crystal	space group	case	method	remark	result
U4Fe3NiAs8	P4/mmm, tetragonal	-	ML-PBEsol	-	B_0 137 GPa
Bi2TeO6(010) covered by CuAl2(101)	-	-	ML-r2SCAN+rVV10 with HSE06 band edges	this method failed a lab check	n-type barrier height 0.1 eV
ScUSe4(110)	P2/m, monoclinic	-	ML-r2SCAN	-	surface energy σ 0.3 J m-2
Cd2SeTe(110) with a CoSn2 overlayer	-	-	ML-r2SCAN	-	interfacial energy per unit area (γ_int) 0.5 J m-2
Na6US6	R-3m, rhombohedral	-	ML-r2SCAN	-	estimated energy band gap 1.2 eV
Zn0.6875Hg0.3125Se/InP, (001) orientation, at the in-plane lattice constant of InP	-	-	ML-HSE06 + spin-orbit coupling	this method failed a lab check	hole barrier from Hg0.3125Zn0.6875Se into InP -0.1 eV
In3Si4	C2/m, monoclinic	-	ML-r2SCAN	-	unscreened plasma frequency 5.2 eV
Pd5CuZn2	Pbam, orthorhombic	-	ML-r2SCAN	-	formation energy per atom -0.4 eV per atom
Pd7Ga3	C2/m, monoclinic	-	ML-HSE06	-	estimated energy band gap 0.0 eV
monolayer BiOCl on ZrSiSe	-	-	ML-r2SCAN+rVV10	-	unrelaxed separation energy per unit area 0.2 J m-2
amorphous HfO2 on Ga2AsP	-	-	ML-r2SCAN with hybrid band edges	a learned potential made the glass; this method failed a lab check	electron barrier from Ga2AsP into HfO2 1.7 eV
Pd3S(110)/AgAlSe2(110) junction, coincidence cell 2	-	-	ML-r2SCAN+rVV10	this method failed a lab check	work of interfacial separation 1.5 J m-2
AlAs(10-10)	P63mc, hexagonal	-	ML-r2SCAN+rVV10	-	valence band maximum below the vacuum level 5.6 eV
K2Be2Si3S9	C2/m	(110) surface	ML-r2SCAN	-	surface energy σ 0.2 J m-2
Al(Br) alloy at 700 K	-	-	ML-r2SCAN	-	grain boundary segregation free energy -1.6 eV
amorphous Nb53Ti32Al15 oxide	-	-	ML-r2SCAN	a learned potential made the glass	ε_s 22
SrSnO3/SrTi0.5Hf0.5O3, (001) orientation, at the in-plane lattice constant of Ba0.5Ca0.5TiO3	-	-	an ML model of a dielectric-dependent hybrid + spin-orbit coupling	this method failed a lab check	electron barrier from SrSnO3 into SrHf0.5Ti0.5O3 0.6 eV
Ir3CsO2(BO3)2	C2/m	(11-1) surface, from the bulk band edges	ML-r2SCAN+U	-	valence band maximum below the vacuum level 4.7 eV
BP(110) with a ZrCu5 overlayer	-	-	ML-r2SCAN with HSE06 band edges	this method failed a lab check	n-type barrier height 1.3 eV
SrZrGeO5	P-1, triclinic	B-for-Ge substitution	ML-r2SCAN with HSE06 band edges	further charges may be stable	acceptor level (0/-1) above E_v 1.5 eV
CsF(110)	Pc, monoclinic	from the bulk band edges	ML-r2SCAN	-	valence band maximum below the vacuum level 5.6 eV
CaMg7V4N12	P21	(010) surface	ML-r2SCAN	-	valence band maximum below the vacuum level 4.1 eV
LaAs2P3	P21/m, monoclinic	-	ML-r2SCAN	without LO-TO splitting	highest-frequency Γ mode without LO–TO splitting 452 1/cm
Nb3Pd2	P4/mbm, tetragonal	-	ML-r2SCAN	-	direction-averaged coefficient of linear thermal expansion (CLTE) at 300 K 8 10⁻⁶/K
MnSn2O6	P42/mnm	(201) surface	ML-r2SCAN	-	valence band maximum below the vacuum level 7.2 eV
CsAc2Se3ClO12	C2/m, monoclinic	-	ML-r2SCAN	without LO-TO splitting	highest-frequency Γ mode without LO–TO splitting 925 1/cm
Mn5SiC2	I4/mcm, tetragonal	-	ML-r2SCAN	-	direction-averaged coefficient of linear thermal expansion (CLTE) at 300 K 10 10⁻⁶/K
Ca4MnTiO8	Cmmm, orthorhombic	-	ML-r2SCAN+U	-	effective hole mass 2.3 m0
Mo3Nb in contact with a-SiO2	-	-	ML-r2SCAN	a learned potential made the glass; this method failed a lab check	effective work function 4.0 eV
ZrSi2(010)/ThSe2(001) junction	-	-	ML-r2SCAN+rVV10	this method failed a lab check	work of interfacial separation 1.6 J m-2
Ba3P4(010) covered by Hf3Si2(111)	-	-	ML-r2SCAN+rVV10 with HSE06 band edges	this method failed a lab check	n-type barrier height 0.3 eV
Bi3MnO6	Cmc21	-	ML-HSE06	-	high-frequency dielectric constant 6.0